{"formula": "trigonal InLaPdRh", "sg": "P-3m1, no. 164", "xc": "ML-DFT (r2SCAN)", "estimated band gap E_g [eV]": 0.0}
{"formula": "Hf4ZrC3Ge2", "sg": "P-3m1", "case": "(10-12) surface", "xc": "ML-DFT-PBEsol", "specific surface energy [J/m^2]": 2.2}
{"formula": "tetragonal CoIn3La4", "sg": "P4/mmm, no. 123", "case": "(1 0 0) surface", "xc": "ML-DFT (r2SCAN)", "workfunction [eV]": 3.2}
{"formula": "monoclinic Mn2O7Y2", "sg": "P2_1, no. 4", "xc": "ML-r²SCAN+U", "estimated band gap E_g [eV]": 1.5}
{"formula": "Sr8ZrNb3Zn28P12", "sg": "C2/m", "xc": "ML-DFT (r2SCAN)", "estimated band gap E_g [eV]": 0.0}
{"formula": "cubic BaPd2", "sg": "Fd-3m, no. 227", "xc": "ML-DFT (r2SCAN)", "estimated band gap E_g [eV]": 0.0}
{"formula": "glassy 90.7SiO2-6.6Al2O3-2.7P2O5 (mol%)", "xc": "ML-DFT (r2SCAN)", "remark": "a learned potential made the glass", "total dielectric constant (electronic + ionic)": 4.0}
{"formula": "rhombohedral BrCsO3", "sg": "R3m, no. 160", "xc": "ML-r²SCAN+rVV10", "m_h [m_0]": 2.3}
{"formula": "amorphous Ni75Hf16Al9", "xc": "ML-DFT (r2SCAN)", "remark": "a learned potential made the glass", "ΔE_form [eV atom⁻¹]": -0.3}
{"formula": "orthorhombic Ba2Nb2O7", "sg": "Cmc2_1, no. 36", "case": "Nb/Ba site exchange, charge: 0", "xc": "ML-DFT (r2SCAN)", "formation energy of a pair of neighbouring anti-site defects [eV]": 4.1}
{"formula": "film of orthorhombic SrZnO2(001) on chalcopyrite MgGeAs2(001)", "xc": "ML-r²SCAN+rVV10", "remark": "this method failed a lab check", "ideal work of separation [J/m^2]": 1.4}
{"formula": "film of rhombohedral BaSiF6(10-10) on cubic Si(100), coincidence cell 2", "xc": "ML-r²SCAN+rVV10", "remark": "this method failed a lab check", "ideal work of separation [J/m^2]": 0.4}